These calculated values have been blurred a little, so none is exact

bixbyite In2O3, nearest-neighbour configuration of the F_i defect and an interstitial F atom; approximate HSE06 (remark: F_i–F_i(0) can rearrange into a lower defect; F_i–F_i can rearrange into a lower defect); 0/-1 transition level relative to the CBM (downward): 1.74 eV
HfZrO4 in Pc, Sr on Hf's site next to Sr on Hf's site, an ordered alloy; approximate HSE06 (remark: the host may rearrange around Sr_Hf–Sr_Hf(+1); a lower state of Sr_Hf–Sr_Hf(+1) may be missing; the host may rearrange around Sr_Hf–Sr_Hf(0)); distance of the +1/0 level below the conduction band: 4.77 eV
fluorite CaF2, nearest-neighbour configuration of a vacant F site and one Na atom in place of a host Ca atom; approximate HSE06; transition level below conduction band (+1/0): 9.25 eV
zinc-blende GaP, Zn_Ga-Zn_Ga complex; approximate HSE06; CBM-referenced depth of ε(0/-1): 1.62 eV